Estimates, from a fitted model

For each compound: ML-estimated band gap [eV]; ML-estimated thermal conductivity [W m⁻¹ K⁻¹]; ML-estimated atomic volume [Å³]; ML-estimated highest zone-centre phonon frequency [meV]; ML-estimated shear modulus [GPa]
LiTbSe2 [R-3m] is 2.61, 2.10, 23, 30.2, 26.2
KNb3(MoO6)2 is 1.87, 2.67, 13.6, 114, 52
ScTlS1.9O0.1 is 1.52, 1.28, 23, 46.1, 29.6
Lu2Ni0.97Co0.03MnO6 is 1.59, 2.67, 10.6, 80.8, 83
Zn0.2Fe0.8F2 is 5.15, 3.02, 12.0, 66.7, 34.4
Li1.88Cu0.12MgSn3S8 [Fd-3m] is 1.80, 1.56, 21, 47.6, 25.1
KNa5Te3 is 2.39, 1.86, 33, 20.7, 10.8
La4Se2.1Ge0.9O4 is 2.12, 2.31, 20, 65.3, 43.5
Te0.25Ir0.75O2 is 1.09, 32.0, 11.6, 93.6, 79
Zn0.9Fe0.1S is 3.02, 4.79, 19.7, 42.3, 31.2
Mo2H2Se3Cl4 [Fdd2] is 1.50, 2.01, 21, 223, 12.2
Cs2KBiBr6 is 2.68, 0.308, 40, 22.0, 7.2
Cu0.2Zn0.8SiO3 is 3.89, 4.86, 11.8, 135, 45.7
Sr2CoTaSe0.15S5.85 is 0.91, 0.90, 21, 52.1, 30.3
In0.65Sb1.35Se0.3 is 0.54, 1.43, 31, 25.3, 16.2
RuH6NOF5 is 2.77, 1.47, 9.1, 322, 13.5
Ca2Ni2O7 is 1.07, 5.7, 11.0, 86.3, 60
CsCd5Br11 is 3.95, 0.56, 31, 25.5, 8.1
Gd3WI1.2Cl1.8O6 is 2.97, 1.38, 17.2, 102, 37.3
SnC7I3 is 2.27, 3.35, 26, 235, 7.6
Ba3Ho(AsO4)3 is 4.95, 1.77, 15.8, 112, 36.1
CuB2H6O7 is 3.73, 3.29, 8.5, 454, 23.9
Hg3AsSe3.97Te0.03I is 2.13, 0.323, 29, 34.2, 12.2
Na2S0.98P0.02O4 is 7.21, 2.13, 12.6, 154, 22.6